The numbers that follow are not calculations or measurements: all are machine-learned estimates of what the specified method would give. Some random noise has been added.

When Pd on Si's site next to interstitial N in zinc-blende SiGe (F-43m, an ordered alloy) is treated with estimated HSE, the complex binding energy for neutral pair from neutral constituents (positive = bound) is 1.0 eV.
Method: estimated HSE; property: binding energy of the complex (isolated defects minus complex) for neutral defects; structure: La on In's site next to interstitial Ti in CuAu-I ordered InGaAs2 (P-4m2, an ordered alloy); value: 0.5 eV.
[estimated r²SCAN] The segregation energy for interstitial Sc at the boundary between Si (100) and a film of La₂O₃ (remark: an idealized interface; a learned potential made the glass) is -1.22 eV.
The pair binding energy (energy of the isolated neutral defects minus that of the neutral pair) for one Se atom in place of a host S atom as a nearest neighbour of one Mn atom in place of a host Mo atom in single-layer MoS₂, according to estimated HSE, is 0.3 eV.
The estimated HSE value of the complex binding energy (neutral defects, positive if bound) for the complex formed by a Ta interstitial defect and S substituting for Te in zinc-blende cadmium telluride is about 0.8 eV.
Density functional theory with estimated r²SCAN puts the dopant segregation energy (best interface site relative to the semiconductor interior, negative if the interface is preferred) for Be substituting for Ge where Mo meets Ge (100) (remark: an idealized interface) at -1.19 eV.
The estimated r2SCAN+rVV10 number for the work of separation (relaxed separated slabs minus the joined interface, per unit area, with the impurity on its preferred side) of the interface between Nb (110) and tugarinovite-structured MoO₂ (010) containing B at 0.80 monolayer coverage (remark: this method has passed no lab check, and failed one on pairs that react) is about 2.6 J/m2.
Evaluating the binding energy (positive if they attract) (between neutral defects) for Fe in an interstitial position next to substitutional vanadium in diamond-cubic germanium (Fd$\bar{3}$m) with estimated HSE gives 2.2 eV.
Within the estimated r²SCAN approximation, the interfacial dopant segregation energy for the H interstitial at the interface of Al₀.₆Ti₀.₄O₁.₇ on Si (100) (remark: an idealized interface; a learned potential made the glass) takes the value -0.6 eV.
The short answer is that the estimated HSE E_bind for neutral defects (positive means attraction) for interstitial Pd next to interstitial Pt in zinc-blende GaSb (F-43m) is 0.9 eV.
The value we adopt for the estimated HSE binding energy Eb (neutral pair from neutral constituents, positive means attraction) of Cd on Ge's site next to Nb on Si's site in zinc-blende SiGe (F-43m, an ordered alloy) is 1.13 eV.
The estimated HSE number for the pair binding energy for neutral pair from neutral constituents (positive = bound) of Ca at the Si position paired with P at the O position in sinoite (disilicon dinitride oxide) is 1.63 eV.
At the estimated r²SCAN level, the interfacial segregation energy for the Te_Si substitutional defect in the interfacial region of Ti₃Sb/SiGe (100) (remark: an idealized interface) is -2.5 eV.
For Ni (001) on fluorite-structured CaF₂ (111) with an amount of C equivalent to 0.60 ML between them (remark: this method failed a lab check: a work of adhesion's change between two substrates), we find the estimated r2SCAN+rVV10 relaxed work of separation (cost per unit area of detaching the film, with the impurity on the more favourable face) to be about 0.5 J/m2.
